Estimates, from a fitted model

# ML-estimated tensile modulus [GPa]; ML-estimated melting point [K]; ML-estimated volume per atom [Å³/atom]; ML-estimated thermal conductivity κ [W m⁻¹ K⁻¹]; ML-estimated bulk modulus K [GPa]
Ti3Si0.72Ge0.28C2 is 325 2500 12.1 34.2 180
Si3MnCN is 276 1600 11.6 11.6 160
Cu₂Ga₀.₀₅Ge₀.₉₅S₃ is 77 1100 18.7 2.00 71
KCdBi is 31.1 800 35 1.34 22
Yb2Lu2Si6Bi2O21 (space group C2/m) is 169 2000 12.9 3.55 140
Mn₃InN₀.₈₈₁₁O₀.₀₀₈₉ is 168 1400 13.0 7.1 110
GeSi3Ti4 (space group P21/m) is 240 2100 15.1 11.8 140
HfC₀.₈₀₀₄O₀.₀₆₉₆ is 384 3600 13.1 29.5 230
Ti1.9Ni0.1CSe (space group P63/mmc) is 240 2300 13.5 14.6 170
B4.0109Ge0.2111C (space group R-3m) is 410 2400 8.2 49.2 200
Co₂Si₄W is 261 1700 13.0 26.5 200
HfTaVTiCrC5 is 445 2700 10.5 11.5 260
TiFeNi is 184 1500 12.8 12.5 160
Al₃Co₀.₅₃Cu₁.₄₇ is 181 1200 14.2 46.9 120
HfTaCoC₃ is 380 2400 10.7 12.9 270
VCd3 is 100 1100 19.0 31.6 77
WGa₄ is 169 1100 18.7 7.9 100
B₆H₈KN₃ is 24.8 590 10.6 3.14 17
Pd₀.₈₁Al₀.₁₉ is 162 1600 14.5 60 180
Fe₀.₆Ti₃.₄C₂.₆₈ is 338 2500 11.1 15.7 210
HfFeSb is 162 1800 18.4 10.0 130
hexagonal NaSi₆Ge₆ (space group P6/mmm) is 108 1000 20 13.9 74
ErPd1.4Ni0.6Pb is 86 1400 18.8 12.6 100
tetragonal Cd₄Ir (space group I4/m) is 92 1000 21 20.6 80
Co₃As is 158 1300 12.0 8.1 150
hexagonal P₂CSe (space group P6₃/mmc) is 22.8 560 22 7.0 14
RuNbS₂O₈ is 85 980 13.0 3.42 49
AlCr₂Ga is 184 1400 13.7 10.1 130
Zr₄.₅₃Co₈.₄₇ is 198 1700 14.0 14.2 170
S0.49Rh0.51 is 177 1600 14.9 14.8 170
Cu₂NiGe is 132 1100 11.9 41.8 150
MnCu₂Pd is 125 1300 13.4 65 120